Predictions of a model fitted to DFT for real and hypothetical materials (not simulated directly).

ML-DFT (r2SCAN) gives CdMg₂S₃ in Cc, No. 9 (calculated at 300 K) a four phonon percent of heat carrying phonons scattering of 11.

ML-DFT (r2SCAN) predicts that Cu₂SnTh₂ in P4/mbm, No. 127 has a resistivity times mean free path of 19 ×10⁻¹⁶ Ω m².

ML-r²SCAN+rVV10 shifted to the HSE06 gap gives C11H6Cl2FN in P-1 a Abbe number of 16.

ML-r²SCAN+rVV10 shifted to the HSE06 gap predicts that F₁₂MnMo₂ in P1̄, No. 2 has a direct absorption at 589 nm of 0 per μm.

ML-DFT (r2SCAN) gives Bi₂Pt₇Rh₂Si₅Sm in I4/mmm, No. 139 a formation energy with spin-orbit coupling of -0.7 eV/atom.

ML-hybrid DFT (HSE06) gives NbS₄Y in I4₁/a, No. 88 an electronic polarisability of 21 Å³ per formula unit.

ML-DFT (r2SCAN) gives a-Fe₆₉Ni₁₄Si₆B₁₁ (at.%) (remark: a learned potential made the glass) a mean coordination of 12.

ML-HSE06+D3 predicts that Ag₂AlLaTe₄ in I4̄2m, No. 121 has a density of 6.4 g/cm³.

ML-r²SCAN+U gives Al₃Li₃Ni₂O₈ in C2/m, No. 12 a predicted least direct gap slope with log volume of -0.7 eV.

ML-DFT (r2SCAN) predicts that In₁₄Mg₁₅Y₂₁Zn₂ in I4/mcm, No. 140 has a rms Fermi velocity of 2.6 ×10⁵ m/s.

ML-DFT (r2SCAN) gives RuPdGa2 in P4/mmm an interband ε2 (5 eV) of 6.8.

ML-r²SCAN+rVV10 shifted to the HSE06 gap gives AuRbS₂ in P4/mbm, No. 127 a predicted onset above band gap of 0.54 eV.